Learned estimates of DFT results for known or invented materials (not first-principles results)

ML-r²SCAN+rVV10 predicts that the (001) TiSnSe3 surface (Pnma) (from the bulk band edges) has an E_vac − E_VBM of 5.01 eV. ML-DFT-HSE06 predicts that the (101) surface of Ba2Ge (Pnma) (from the bulk band edges) has an E_vac − E_VBM of 2.33 eV. ML-r²SCAN+rVV10 gives the (010) face of strontium thiogallate (SrGa2S4) (Cccm) (from the bulk band edges) an E_vac − E_VBM of 4.62 eV. ML-DFT-r2SCAN predicts that the (01-12) Sr2NdN2Cl surface (P-3m1) (from the bulk band edges) (remark: 4f levels left out) has an E_vac − E_VBM of 2.88 eV. ML-DFT-r2SCAN predicts that the (-111) surface of NpAl8Te7Pd8O48 (P1) (from the bulk band edges) has an E_vac − E_VBM of 6.79 eV. ML-DFT-r2SCAN gives the (0001) face of copper fluorosilicate (CuSiF6) (R-3) (from the bulk band edges) an E_vac − E_VBM of 9.23 eV. ML-DFT-r2SCAN predicts that the (010) face of Pb2O(WO4) (C2/m) (from the bulk band edges) has an E_vac − E_VBM of 6.37 eV. ML-DFT-r2SCAN gives the (011) AgPdInO4 surface (Imma) (from the bulk band edges) an E_vac − E_VBM of 5.02 eV. ML-DFT-HSE06 predicts that the (111) SrCaSn2O6 surface (Pmc21) (from the bulk band edges) has an E_vac − E_VBM of 6.88 eV. ML-DFT-HSE06 gives the (010) CaCoP2S7 surface (Imm2) (from the bulk band edges) an E_vac − E_VBM of 6.89 eV. ML-DFT-HSE06 gives the (10-12) InHf3N5 surface (P63/mmc) (from the bulk band edges) an E_vac − E_VBM of 4.55 eV. ML-DFT-HSE06 predicts that the (010) Na4P2S6·4H2O surface (P21/c) (from the bulk band edges) has an E_vac − E_VBM of 5.72 eV. ML-DFT-r2SCAN predicts that the (001) YAg3OCl4 surface (P4/nmm) (from the bulk band edges) has an E_vac − E_VBM of 6.26 eV. ML-r²SCAN+rVV10 predicts that the (001) GaPSe4 surface (P-42c) (from the bulk band edges) has an E_vac − E_VBM of 5.82 eV. ML-DFT-r2SCAN predicts that the (010) Cs2Zr4O7 surface (P-1) (from the bulk band edges) has an E_vac − E_VBM of 1.73 eV. ML-DFT-HSE06 gives the (01-14) Ni3(LaO3)2 surface (P-3m1) (from the bulk band edges) an E_vac − E_VBM of 5.46 eV. ML-DFT-HSE06 predicts that the (0001) surface of BaSnP2Se8 (P-3) (from the bulk band edges) has an E_vac − E_VBM of 5.33 eV. ML-r²SCAN+rVV10 gives the (100) Ba2CdS6 surface (P21/m) (from the bulk band edges) an E_vac − E_VBM of 5.06 eV. ML-DFT-r2SCAN gives the (010) Bi2P2O6 surface (P21/c) (from the bulk band edges) an E_vac − E_VBM of 5.68 eV. ML-DFT-r2SCAN predicts that the (010) BaZn2(VO4)2 surface (P-1) (from the bulk band edges) has an E_vac − E_VBM of 7.26 eV. ML-DFT-HSE06 gives the (100) RbTlO surface (C2/m) (from the bulk band edges) an E_vac − E_VBM of 3.99 eV. ML-DFT-r2SCAN predicts that the (001) GaPO4·2H2O surface (P21/c) (from the bulk band edges) has an E_vac − E_VBM of 8.41 eV. ML-DFT-r2SCAN predicts that the (100) CsAt2 surface (I4/mmm) (from the bulk band edges) has an E_vac − E_VBM of 5.53 eV. ML-DFT-HSE06 gives the (001) SrCaV2O7 surface (Pnma) (from the bulk band edges) an E_vac − E_VBM of 8.43 eV. ML-DFT-r2SCAN gives the (11-3) Hf7ZrO16 surface (P-1) (from the bulk band edges) an E_vac − E_VBM of 7.06 eV. ML-DFT-HSE06 gives the (110) face of strontium chloride (SrCl2) (Pa-3) (from the bulk band edges) an E_vac − E_VBM of 7.71 eV. ML-DFT-r2SCAN gives the (001) surface of CaGeP2 (I-42d) (from the bulk band edges) an E_vac − E_VBM of 4.59 eV. ML-DFT-HSE06 gives the (11-20) NaMnI3 surface (P63/mmc) (from the bulk band edges) an E_vac − E_VBM of 6.49 eV. ML-DFT-HSE06 predicts that the (01-1) Ni3Fe4(VO4)6 surface (P-1) (from the bulk band edges) has an E_vac − E_VBM of 8.33 eV. ML-DFT-HSE06 gives the (100) surface of K2Mg(CO3)2·4H2O (P21/c) (from the bulk band edges) an E_vac − E_VBM of 6.65 eV. ML-DFT-HSE06 predicts that the (20-21) ScAl13N14 surface (P3) (from the bulk band edges) has an E_vac − E_VBM of 6.36 eV. ML-r²SCAN+rVV10 predicts that the (103) CeSCl surface (Pnma) (from the bulk band edges) has an E_vac − E_VBM of 4.88 eV.